Surrogate-model predictions

## P63/mcm Sc5Si3(0001) on I4/mmm In(101)
estimated r2SCAN+rVV10 results
ideal work of separation: 2.05 J/m^2

## I41/amd YSi2(103) on Im-3m V(110)
estimated r2SCAN+rVV10 results
ideal work of separation: 3.46 J/m^2

## Pnma SrRuO3(010)/Pnma SrZrO3(101)
estimated r2SCAN+rVV10 results
remark: this method failed a lab check: work of separation
ideal work of separation: 3.44 J/m^2

## Pm-3n Mo3Ge(100)/Pm-3m ScPt3(100)
estimated r2SCAN+rVV10 results
ideal work of separation: 4.23 J/m^2